{"formula": "Ba4CoZn", "sg": "C2/c, monoclinic", "xc": "ML-r2SCAN", "Debye temperature [K]": 109}